Surrogate-model predictions

[ML-predicted HSE] 4H-SiC, zirconium hopping between interstitial positions, q=+1: migration barrier = 2.35 eV
[ML-r²SCAN] zinc blende ZnTe, vacancy-mediated oxygen diffusion on the tellurium sublattice, q=0: migration barrier = 2.02 eV
[ML-estimated r²SCAN] wurtzite BeO, carbon hopping between interstitial positions, q=+4: migration barrier = 2.67 eV
[surrogate r²SCAN] θ-Al2O3, phosphorus hopping between interstitial positions, q=+3: migration barrier = 1.86 eV